Surrogate-model predictions

ML-r2SCAN+rVV10 predicts that P21/c Pd7Se2(10-1) on I-42d CaGeN2(001) (remark: this method failed a lab check: work of separation) has a W_sep of 2.2 J/m2.
ML-r2SCAN+rVV10 predicts that the CoSi₂(110)/TiAl₃(001) interface has a W_sep of 3.77 J/m2.
ML-r2SCAN+rVV10 gives the Ti₃AlN(110)/RbDyS₂(101̄4) interface (remark: this method failed a lab check: work of separation) a W_sep of 2.02 J/m2.
ML-r2SCAN+rVV10 gives the WN(0001)/monoclinic BiVO₄(110) interface (remark: this method failed a lab check: work of separation) a W_sep of 2.31 J/m2.